Approximate values from a learned model for possibly hypothetical materials

La2Rb3Se6Y (C2/m)
functional: ML-r2SCAN with spin–orbit coupling
band gap E_g including spin-orbit coupling (r2SCAN): 2.44 eV

Fe7GaTi4Zn12 (C2/m)
functional: ML-r²SCAN
Debye temperature: 374 K

AlPdRh (Imma)
functional: ML-r²SCAN
mean atomic volume: 14.2 Å³/atom

Fe5Sc2Si4 (Fmmm)
functional: ML-r²SCAN
degree of transport spin polarisation: 15 %

Ge7P16Se7 (Pm)
functional: ML-r2SCAN+rVV10
predicted direct band gap: 0.62 eV

InLaS6Se3 (P212121)
functional: ML-r2SCAN and r2SCAN+rVV10
optical refractive index: 2.65

HfMoRu4 (F-43m)
functional: ML-r²SCAN
average imaginary part of the interband relative permittivity (800–2500 nm): 75.6

ClGaSr2 (P21/m)
functional: ML-r2SCAN+rVV10
(ρλ)_max (worst transport axis): 625 ×10⁻¹⁶ Ω m²

EuNi2P2 (I4/mmm)
functional: ML-r²SCAN
spin polarization ratio at the Fermi level: 16 %

Na3Sr2Li3Rh16 (Cmc21)
functional: ML-r²SCAN
(ρλ)_max (worst transport axis): 53 ×10⁻¹⁶ Ω m²

CaCu3Rh2 (P6/mmm)
functional: ML-r²SCAN
density of electronic states at ε_F: 0.75 per eV per atom

Ge7Sb3Pd3Ru (P-62m)
functional: ML-r2SCAN+rVV10
energy of the lowest non-ferromagnetic order relative to the ferromagnetic state: -1 meV per magnetic atom

Al2AsNi (P-3m1)
functional: ML-r²SCAN
spectral extent of optical hyperbolicity: 0.006 eV

Ga3PtSr (Cmcm)
functional: ML-r²SCAN
plasmonic quality factor −ε_1/ε_2 at 633 nm: 0.41

GeLu2Ti2 (Cmcm)
functional: ML-r²SCAN
elastic constant C66: 63.0 GPa

InMg2N4P (Pmn21), substitutional aluminum impurity at the magnesium site (Al_Mg)
functional: ML-HSE
remark: further charges may be stable
(+/0) thermodynamic transition level below the conduction band edge: 0.06 eV